Q: What does ML-r2SCAN give for Gd2Al4AgGe2PtAu3 (space group P-3m1)?
A: The real part of the dielectric constant at a wavelength of 633 nm is 2.0.

Q: What does ML-r2SCAN give for AsN2SiTa4 (space group P-6m2, hexagonal)?
A: The real part of the dielectric constant at a wavelength of 633 nm is -1.8.

Q: What does ML-r2SCAN give for AlCeCo3GaNb2 (space group P-3m1, trigonal)?
A: The real part of the dielectric constant at a wavelength of 633 nm is 8.5.

Q: What does ML-r2SCAN give for CuGaMgTi (space group F-43m, cubic)?
A: The real part of the dielectric constant at a wavelength of 633 nm is 2.5.

Q: What does ML-r2SCAN give for Y2Zn16Cu17Pd4 (space group P-42m)?
A: The real part of the dielectric constant at a wavelength of 633 nm is -15.8.

Q: What does ML-r2SCAN+rVV10 give for AlBiP (space group Cc, monoclinic)?
A: The real part of the dielectric constant at a wavelength of 633 nm is 10.4.

Q: What does ML-r2SCAN give for Al3CuIn4 (space group I4/mmm, tetragonal)?
A: The real part of the dielectric constant at a wavelength of 633 nm is -42.1.

Task: estimate the ML-r2SCAN result for Ag2AlCoLa6 (space group R-3, rhombohedral).
Answer: real part of the dielectric constant at a wavelength of 633 nm -5.9

Task: estimate the ML-r2SCAN result for CoO3Ru (space group R-3c, rhombohedral).
Answer: real part of the dielectric constant at a wavelength of 633 nm 3.8

Q: What does ML-r2SCAN give for Zr6Sb2N (space group C2/m)?
A: The real part of the dielectric constant at a wavelength of 633 nm is 2.1.

Task: estimate the ML-r2SCAN result for CaIr2Sc5 (space group Immm, orthorhombic).
Answer: real part of the dielectric constant at a wavelength of 633 nm -0.4

Q: What does ML-r2SCAN give for CuGaPtTi (space group F-43m, cubic)?
A: The real part of the dielectric constant at a wavelength of 633 nm is 2.8.

Task: estimate the ML-r2SCAN result for S4ScTi (space group P6/mmm, hexagonal).
Answer: real part of the dielectric constant at a wavelength of 633 nm 7.1

Q: What does ML-r2SCAN give for CrNi4Zn3 (space group P4/mmm, tetragonal)?
A: The real part of the dielectric constant at a wavelength of 633 nm is -8.3.

Q: What does ML-r2SCAN give for WIr8 (space group I4/mmm)?
A: The real part of the dielectric constant at a wavelength of 633 nm is -10.0.

Q: What does ML-r2SCAN give for OsPtY2 (space group P4/mmm, tetragonal)?
A: The real part of the dielectric constant at a wavelength of 633 nm is -6.9.

Q: What does ML-r2SCAN give for Fe3SiV2 (space group I41/amd, tetragonal)?
A: The real part of the dielectric constant at a wavelength of 633 nm is 10.0.

Task: estimate the ML-r2SCAN result for Al3Zr5 (space group C2/m, monoclinic).
Answer: real part of the dielectric constant at a wavelength of 633 nm 1.3

Q: What does ML-r2SCAN give for BaRuGe2 (space group Cmcm)?
A: The real part of the dielectric constant at a wavelength of 633 nm is -1.1.

Q: What does ML-r2SCAN give for Pd4Cu7Zn (space group P-3m1)?
A: The real part of the dielectric constant at a wavelength of 633 nm is -11.6.

Q: What does ML-r2SCAN give for HfMg7TiAl7Ir5Ru35 (space group P4/mmm)?
A: The real part of the dielectric constant at a wavelength of 633 nm is -8.5.

Q: What does ML-r2SCAN+rVV10 give for GeInSe2 (space group R-3m, rhombohedral)?
A: The real part of the dielectric constant at a wavelength of 633 nm is 13.0.

Q: What does ML-r2SCAN give for NaS2Sn (space group R-3m, rhombohedral)?
A: The real part of the dielectric constant at a wavelength of 633 nm is 7.0.

Task: estimate the ML-r2SCAN+rVV10 result for Ge2Mn2NiS2 (space group P63/mmc, hexagonal).
Answer: real part of the dielectric constant at a wavelength of 633 nm 3.5